Surrogate-model predictions

Crystal & Space group & Case & Theory & Result \\
\hline
HfZrO4 & Pc & Ge dopant on a Hf site next to a La dopant on a Hf site, an ordered alloy & ML-estimated HSE06 hybrid DFT & E_b for Ge_Hf^{1+} + La_Hf^{0} -> (Ge_Hf-La_Hf)^{1+} (positive = bound) 0.6 eV \\
Si & - & substitutional Ga next to the N interstitial & estimated HSE06 hybrid DFT & E_b for Fermi energy at the conduction band edge (positive = bound) 0 eV \\
alpha-quartz SiO2 & P3221 & Al dopant on a Si site next to interstitial O & ML-predicted HSE06 hybrid DFT & E_b for Al_Si^{1-} + O_i^{2-} -> (Al_Si-O_i)^{3-} (positive = bound) -1.47 eV \\
monoclinic HfO2 & - & Na dopant on a Hf site next to the Cu interstitial & ML-HSE06 hybrid DFT & E_b for Na_Hf^{3-} + Cu_i^{1+} -> (Na_Hf-Cu_i)^{2-} (positive = bound) 1.4 eV \\
4H-SiC & P63mc & As dopant on a Si site next to the Cl interstitial & ML-predicted HSE06 hybrid DFT & E_b for As_Si^{1+} + Cl_i^{1-} -> (As_Si-Cl_i)^{0} (positive = bound) 0.53 eV \\